Within ML-r2SCAN+rVV10, Cs3RbCa4I12 [Pnma] is found to have a F_vib(50 K) of 11.6 meV per atom.
ErCo₂Ge₂ [#139] was studied in ML-r2SCAN, where its phonon cutoff frequency equals 308 1/cm.
RaNi₂P₂ [#139] was studied in ML-r2SCAN, where its interconnect figure of merit ρλ equals 11.3 ×10⁻¹⁶ Ω m².
Within ML-r2SCAN+rVV10, CsBi₄As₃Se₁₁ [#8] is found to have an electron effective mass along the c axis of 0.78 m0.